Estimated by a model fitted to DFT

With estimated HSE06 hybrid DFT, we obtain for a Cr–H defect pair (Crᵢ–Hᵢ) in zinc oxide (remark: shallow levels aren't counted) an E_CBM - E(2+/3+) of 1.54 eV.

Calculations on a vacancy of Si next to interstitial Mn in HfSiO4 (space group I41/amd) with ML-estimated HSE06 hybrid DFT (remark: shallow levels aren't counted) yield an E_CBM - E(2+/3+) of 5.78 eV.

Calculations on N on O's site next to Na on Si's site in alpha-quartz SiO2 (space group P3221) with ML-predicted HSE06 hybrid DFT (remark: shallow levels aren't counted) yield an E_CBM - E(4−/3−) of 1.91 eV.

Calculations on P on Ge's site next to interstitial C in diamond-cubic Ge (space group Fd-3m) with ML-estimated HSE06 hybrid DFT (remark: shallow levels aren't counted) yield an E_CBM - E(−/0) of 0.12 eV.

Calculations on a Co–Si defect pair (Coᵢ–Siᵢ) in silicon with ML-predicted HSE06 hybrid DFT (remark: shallow levels aren't counted) yield an E_CBM - E(−/0) of 0.19 eV.

With ML-estimated HSE06 hybrid DFT, we obtain for a Cu–In defect pair (Cu_Ga–In_Ga) in gallium phosphide (remark: shallow levels aren't counted) an E_CBM - E(2−/−) of 1.44 eV.

With ML-HSE06 hybrid DFT, we obtain for a Se–Cl defect pair (Se_As–Clᵢ) in zinc-blende boron arsenide (remark: shallow levels aren't counted) an E_CBM - E(0/+) of 1.28 eV.

With surrogate HSE06 hybrid DFT, we obtain for a Zr–vacancy defect pair (Zr_Sn–V_Sn) in cassiterite (tin dioxide) (remark: shallow levels aren't counted) an E_CBM - E(0/+) of 1.98 eV.

Calculations on Zn on Zr's site next to interstitial N in monoclinic ZrO2 (space group P21/c) with ML-predicted HSE06 hybrid DFT (remark: shallow levels aren't counted) yield an E_CBM - E(4−/3−) of 1.08 eV.

Calculations on a H–N defect pair (Hᵢ–Nᵢ) in cubic diamond (carbon) with ML-estimated HSE06 hybrid DFT (remark: shallow levels aren't counted) yield an E_CBM - E(−/0) of 0.63 eV.

With ML-HSE06 hybrid DFT, we obtain for interstitial Co next to interstitial O in cubic Y2O3 (space group Ia-3) (remark: shallow levels aren't counted) an E_CBM - E(0/+) of 4.05 eV.

With surrogate HSE06 hybrid DFT, we obtain for In on Zr's site next to W on Zr's site in HfZrO4 (space group Pc) (an ordered alloy) (remark: shallow levels aren't counted) an E_CBM - E(4−/2−) of 0.42 eV.

Calculations on a Ca–Ti defect pair (Ca_Ga–Ti_Ga) in gallium arsenide with estimated HSE06 hybrid DFT (remark: shallow levels aren't counted) yield an E_CBM - E(−/0) of 0.33 eV.

With ML-HSE06 hybrid DFT, we obtain for As on Hf's site next to interstitial Fe in monoclinic HfO2 (space group P21/c) (remark: shallow levels aren't counted) an E_CBM - E(−/0) of 1.76 eV.

Calculations on an Ag–Ga defect pair (Ag_Mg–Ga_Mg) in magnesium oxide with ML-predicted HSE06 hybrid DFT (remark: shallow levels aren't counted) yield an E_CBM - E(+/2+) of 6.18 eV.

Calculations on an As–Fe defect pair (As_N–Feᵢ) in cubic boron nitride with ML-estimated HSE06 hybrid DFT (remark: shallow levels aren't counted) yield an E_CBM - E(0/+) of 1.73 eV.